Approximate values from a learned model for known or invented materials (not simulated directly)

compound, symmetry, case, functional, remark, result
Au1 Cu6 Ge1, P-6m2, -, ML-r2SCAN+rVV10, -, bulk modulus 162 GPa
"amorphous silver-tellurium-sulfur (14 at.% Ag, 51 at.% Te and 35 at.% S)", -, -, ML-r2SCAN+rVV10, a learned potential made the glass, Young's modulus 25 GPa
I-42d ZnSnP2(110) on P-6m2 GaSe(0001), -, -, ML-r2SCAN+rVV10 with HSE06 band edges, -, valence offset (film less substrate) 0.0 eV
W3Zn on amorphous HfO2, -, -, ML-DFT (r2SCAN), a learned potential made the glass, unrelaxed work of separation 1.9 J/m²
As4 Ge1 Hg1 Sn1 Zn1, I-4, -, ML-r2SCAN+rVV10, -, bulk modulus 64 GPa
kesterite Ag2CdSnSe4, -, "antisite tin on the cadmium sublattice (SnCd), optimal growth conditions for forming the defect", ML-r2SCAN with HSE06 band edges, further charges may be stable, formation energy with Fermi level in mid gap 0.6 eV
Co2 O8 Si2 Ti1, C2/m, -, ML-r2SCAN+U, -, formation energy -2.6 eV per atom
La2 Rb3 Te6 Y1 (100) surface, C2/m, -, ML-r2SCAN+rVV10, -, surface energy 0.4 J/m²